Estimates, from a fitted model

# ML-estimated linear thermal expansion coefficient [10⁻⁶/K]; ML-estimated T_m [K]; ML-estimated bulk modulus K [gigapascals]; ML-estimated energy of formation [eV/at.]; ML-estimated atomic volume [Å³ per atom]
Tl$_2$Si$_3$O$_9$ (space group P2$_1$/c, #14): 7.0, 1273, 80, -2.25, 13.04
Fe$_3$F$_2$Se$_2$TaO$_4$: 11.4, 1294, 67, -1.89, 15.20
Zn$_3$Al$_2$Ge$_6$O$_{18}$: 2.5, 1672, 130, -2.20, 12.37
calcium zirconium oxide (Ca$_3$Zr$_2$O$_7$): 10.0, 2521, 140, -3.62, 13.18
barium gallium antimonide (Ba$_3$GaSb$_3$): 15.8, 1342, 31, -1.03, 37.5
Fe$_3$NbSr$_2$Na$_{15}$O$_{15}$: 20.2, 1227, 64, -1.93, 14.34
NiAlC$_2$N$_3$: 7.6, 1015, 61, -0.15, 14.45
Fe4Rh: 10.4, 1630, 160, -0.06, 12.63
Tb$_2$N$_3$Si$_4$: 7.3, 1754, 120, -0.95, 14.93
magnesium ruthenium oxide (Mg$_2$Ru$_2$O$_7$): 7.1, 1580, 170, -1.78, 10.61
B$_3$Rb$_3$Se$_{10}$: 30.1, 720, 16, -0.62, 26.8
BaHg$_2$ intermetallic: 24.9, 923, 30, -0.54, 30.5
strontium magnesium tantalate (Sr$_3$MgTa$_2$O$_9$): 8.7, 2337, 150, -3.34, 12.82
Pb$_{1.8}$Ca$_{0.001}$C$_{0.199}$O$_3$: 16.1, 1061, 69, -1.13, 15.56
Ir$_{0.37}$Pt$_{0.63}$ intermetallic: 7.6, 2132, 310, 0.06, 14.61
Fe$_{0.44}$Rh$_{1.56}$ intermetallic: 9.3, 1858, 230, -0.07, 13.50
PbAl$_{1.5}$B$_{0.5}$Ge$_2$O$_8$: 4.4, 1422, 90, -2.35, 13.10
AlTa$_6$SiC$_4$: 7.7, 2655, 240, -0.61, 12.92
Zr$_3$GeC$_2$ (space group P6$_3$/mmc, #194): 7.5, 2670, 180, -1.02, 15.05
potassium iron bromide (K$_2$FeBr$_4$): 29.4, 780, 17, -1.54, 31.4
rubidium zirconium chloride (Rb$_3$Zr$_2$Cl$_{11}$): 33.6, 970, 13, -2.28, 29.5
SrAl2(As2O7)2: 7.0, 1326, 80, -2.19, 12.35
Na$_2$S$_2$Hg: 27.1, 933, 26, -0.88, 23.7
Ce(FeGe)6: 13.1, 1403, 140, -0.30, 14.34
Sc0.9Zr0.1Al3: 15.4, 1648, 90, -0.48, 17.35
AlHoSi$_2$O$_7$: 3.3, 1953, 170, -3.45, 11.51
Zr$_2$SeB: 8.2, 2263, 140, -1.25, 17.27
Cd$_2$BaHI$_5$: 27.9, 619, 15, -1.00, 36.2
Al$_{2.01}$SiO$_{4.84}$F$_{1.16}$H$_{0.43}$ (space group Pnma, #62): 7.1, 1611, 160, -3.31, 9.47
hafnium cadmium oxide (Hf$_{0.8}$Cd$_{0.2}$O$_2$): 6.8, 2300, 190, -3.45, 11.99
potassium manganese oxide (K$_6$Mn$_2$O$_7$): 23.1, 1171, 45, -1.85, 17.37
manganese nitride (Mn$_3$N): 15.7, 1555, 150, -0.31, 10.94